Surrogate-model predictions

surrogate r²SCAN+rVV10 predicts that I4/mcm Zr2Ni(110) on C2/m Nb6C5(11-1) has a work of separation of 4.2 J/m^2.

surrogate r²SCAN+rVV10 gives Im-3m K(110) on Fd-3m LuRh2(100) a work of separation of 1.3 J/m^2.